Within ML-r2SCAN+rVV10, Se2Br2 (space group Aea2) is found to have a K/μ of 1.74.
Ca₂Pt₃AgNb₄ (space group P4̄m2, No. 115) was studied in ML-r2SCAN, where its K/μ equals 2.88.
Within ML-r2SCAN+rVV10, Ni₂P₂S₆ (space group P1̄, No. 2) is found to have a K/μ of 1.61.
Within ML-r2SCAN, Ti₁₈Al₆Zn₂₀Rh₃Au (space group R3̄m, No. 166) is found to have a K/μ of 1.84.